According to ML-r²SCAN, orthorhombic Ni15Mo3Ir4Rh5WAu12 [Amm2] has an E_f of 0.00 eV/atom. According to ML-r²SCAN+rVV10 with HSE06 band edges, orthorhombic SnS(100)/rhombohedral InSe(0001) has a valence-band edge of SnS above that of InSe of 0.90 eV. According to ML-r²SCAN+rVV10 with HSE06 band edges, P21/c HfO2(11-1) on I4/mmm Ba2ZrS4(001) has a valence-band edge of HfO2 above that of Ba2ZrS4 of -1.71 eV. According to ML-r²SCAN, SrSi4O9 [Ima2] has a hole eff. mass of 5.2 m_e. According to ML-r²SCAN, cubic CaThO3 [Pm-3m] has a high-frequency dielectric constant ε∞ (r2SCAN) of 4.23. According to ML-r²SCAN+rVV10 with HSE06 band edges, the V_O defect in orthorhombic AcOCl (actinium oxychloride) [Pmmn] (remark: further charges may be stable) has a trap level Et − Ev (+/0) of 4.28 eV. According to ML-r²SCAN+rVV10, amorphous La–Si–O–N (33.6 at.% La, 10 at.% Si, 28.2 at.% O and 28.2 at.% N) (remark: a learned potential made the glass) has a formation energy E_f of -2.50 eV/atom. At the ML-r²SCAN level, a monoclinic Rb3NpO4(OH)2·3H2O(100) slab [C2/c] shows a surface energy γ of 0.26 J/m^2. According to ML-r²SCAN+rVV10, monoclinic TlLaP2S6 [P21/c] has a Tr(κL)/3 of the isotopically pure material at 300 K (BTE, r2SCAN functional) of 0.69 W/m-K. At the ML-r²SCAN+rVV10 level, monolayer SnSe2 on Ru(0001) shows a work of adhesion W_adh for rigid separation of 5.22 J/m^2. At the ML model of a learned potential level, amorphous GaGeSiSe (atomic ratio Ga:Ge:Si:Se = 20:3:21:56) shows a density of 3.92 g/cm^3. At the ML-r²SCAN level, the (110) surface of TiV4Si3 [I4/mcm] shows a work function Φ of 4.65 eV.